- BeTe(001) contacted by IrSi: ML-r2SCAN interfacial energy 1.62 J/m²